ML-HSE06 predicts that K4Ag2MoSiS8 (No. 5) has a predicted Eg of 1.5 eV.